ML-r2SCAN+rVV10 with HSE06 band edges gives a Mg interstitial in Y<sub>2</sub>MgS<sub>4</sub> (Fd-3m, No. 227) (Δμ at the growth limit of lowest defect ΔH<sub>f</sub>) (remark: further charges may be stable) a defect formation energy E^f for a mid-gap Fermi level of -0.9 eV.

ML-r2SCAN+rVV10 with HSE06 band edges gives Li incorporated on the Cd sublattice in AgCdInSe<sub>3</sub> (Cm, No. 8) (Δμ at the growth limit of lowest defect ΔH<sub>f</sub>) (remark: further charges may be stable) a defect formation energy E^f for a mid-gap Fermi level of 0.3 eV.

ML-r2SCAN with HSE06 band edges predicts that interstitial H in Tm3O4F (C2/c) (in the growth that favours it most) (remark: further charges may be stable) has a defect formation energy E^f for a mid-gap Fermi level of 1.1 eV.

ML-r2SCAN with HSE06 band edges predicts that interstitial Si in CaAl4SiN6 (P21) (in the growth that favours it most) (remark: further charges may be stable) has a defect formation energy E^f for a mid-gap Fermi level of 5.1 eV.

an ML model of the study of a defect (r2SCAN+rVV10, against HSE06's band edges, with one trapped carrier's self-interaction removed) predicts that Li incorporated on the Mg sublattice in ordered Mg<sub>0.4</sub>Cd<sub>0.6</sub>Se (I-4m2, No. 119) (remark: further charges may be stable) has an energy of formation of the defect with the Fermi energy at the gap centre, in the growth limit that favours it of 0.3 eV.

ML-r2SCAN with HSE06 band edges gives interstitial Al in Al7GaO12 (C2/c) (in the growth that favours it most) (remark: further charges may be stable) a defect formation energy E^f for a mid-gap Fermi level of 4.4 eV.

ML-r2SCAN with HSE06 band edges gives a Ta interstitial in AuTa<sub>3</sub>O<sub>8</sub> (Cmc2<sub>1</sub>, No. 36) (Δμ at the growth limit of lowest defect ΔH<sub>f</sub>) (remark: further charges may be stable) a defect formation energy E^f for a mid-gap Fermi level of 5.8 eV.

ML-r2SCAN+rVV10 with HSE06 band edges predicts that Sm incorporated on the Bi sublattice in BiMgPSr2 (Cmc2_1, orthorhombic) (under the most favorable growth conditions for the defect) (remark: further charges may be stable) has a defect formation energy E^f for a mid-gap Fermi level of 2.6 eV.

an ML model of the study of a defect (r2SCAN, against HSE06's band edges, with one trapped carrier's self-interaction removed) gives Cl incorporated on the O sublattice in CaPtW<sub>3</sub>O<sub>12</sub> (R-3, No. 148) (remark: further charges may be stable) an energy of formation of the defect with the Fermi energy at the gap centre, in the growth limit that favours it of 1.7 eV.

ML-r2SCAN with HSE06 band edges gives V on U's site in K4RaU3O12 (P-1) (in the growth that favours it most) (remark: further charges may be stable) a defect formation energy E^f for a mid-gap Fermi level of 1.6 eV.

ML-r2SCAN with HSE06 band edges predicts that interstitial As in Na3Cu3As2 (R-3m) (in the growth that favours it most) (remark: further charges may be stable) has a defect formation energy E^f for a mid-gap Fermi level of 2.0 eV.

ML-r2SCAN with HSE06 band edges predicts that Ag incorporated on the Zn sublattice in melilite-type Ba<sub>2</sub>ZnGe<sub>2</sub>O<sub>7</sub> (Δμ at the growth limit of lowest defect ΔH<sub>f</sub>) (remark: further charges may be stable) has a defect formation energy E^f for a mid-gap Fermi level of 1.3 eV.

ML-r2SCAN with HSE06 band edges predicts that C incorporated on the Sb sublattice in zinc monoantimonide (ZnSb) (Pbca, No. 61) (Δμ at the growth limit of lowest defect ΔH<sub>f</sub>) (remark: further charges may be stable) has a defect formation energy E^f for a mid-gap Fermi level of 2.9 eV.

ML-r2SCAN with HSE06 band edges predicts that Na incorporated on the Ca sublattice in CaB<sub>2</sub>C<sub>2</sub> (I4/mcm, No. 140) (Δμ at the growth limit of lowest defect ΔH<sub>f</sub>) (remark: further charges may be stable) has a defect formation energy E^f for a mid-gap Fermi level of 1.4 eV.

ML-r2SCAN+rVV10 with HSE06 band edges gives Sn incorporated on the In sublattice in silver indium telluride (AgInTe<sub>2</sub>) (I-42d, No. 122) (Δμ at the growth limit of lowest defect ΔH<sub>f</sub>) (remark: further charges may be stable) a defect formation energy E^f for a mid-gap Fermi level of 0.4 eV.

an ML model of the study of a defect (r2SCAN, against HSE06's band edges, with one trapped carrier's self-interaction removed) gives Pb incorporated on the Bi sublattice in Ba<sub>2</sub>ErBiO<sub>6</sub> (C2/m, No. 12) (remark: further charges may be stable) an energy of formation of the defect with the Fermi energy at the gap centre, in the growth limit that favours it of 0.2 eV.

ML-r2SCAN+rVV10 with HSE06 band edges gives a Tl-site vacancy in Tl<sub>4</sub>AlF<sub>7</sub> (P-1, No. 2) (Δμ at the growth limit of lowest defect ΔH<sub>f</sub>) (remark: further charges may be stable) a defect formation energy E^f for a mid-gap Fermi level of 0.0 eV.

ML-r2SCAN with HSE06 band edges gives Ca on Sb's site in Ca2YSbO6 (R-3) (in the growth that favours it most) (remark: further charges may be stable) a defect formation energy E^f for a mid-gap Fermi level of 2.8 eV.

ML-r2SCAN with HSE06 band edges predicts that an Ag-site vacancy in CsAg<sub>3</sub>Se<sub>2</sub> (C2/m, No. 12) (Δμ at the growth limit of lowest defect ΔH<sub>f</sub>) (remark: further charges may be stable) has a defect formation energy E^f for a mid-gap Fermi level of 0.1 eV.

ML-r2SCAN with HSE06 band edges predicts that C incorporated on the N sublattice in Hf<sub>2</sub>ON<sub>2</sub> (P1, No. 1) (Δμ at the growth limit of lowest defect ΔH<sub>f</sub>) (remark: further charges may be stable) has a defect formation energy E^f for a mid-gap Fermi level of 2.4 eV.

ML-r2SCAN+rVV10 with HSE06 band edges gives Ca incorporated on the As sublattice in Ga<sub>5</sub>GeAs<sub>3</sub>Te (P1, No. 1) (Δμ at the growth limit of lowest defect ΔH<sub>f</sub>) (remark: further charges may be stable) a defect formation energy E^f for a mid-gap Fermi level of 2.4 eV.

ML-r2SCAN+rVV10 with HSE06 band edges gives an In-on-Te antisite in indium(III) telluride (In<sub>2</sub>Te<sub>3</sub>) (C2/m, No. 12) (Δμ at the growth limit of lowest defect ΔH<sub>f</sub>) (remark: further charges may be stable) a defect formation energy E^f for a mid-gap Fermi level of 1.2 eV.

ML-r2SCAN with HSE06 band edges gives a Ge-site vacancy in Be<sub>2</sub>GeSiAs<sub>4</sub> (I-4, No. 82) (Δμ at the growth limit of lowest defect ΔH<sub>f</sub>) (remark: further charges may be stable) a defect formation energy E^f for a mid-gap Fermi level of 2.5 eV.

an ML model of the study of a defect (r2SCAN, against HSE06's band edges, with one trapped carrier's self-interaction removed) gives Ga on Co's site in NaPb2NdCo4O12 (Pm) (remark: further charges may be stable) an energy of formation of the defect with the Fermi energy at the gap centre, in the growth limit that favours it of 0.2 eV.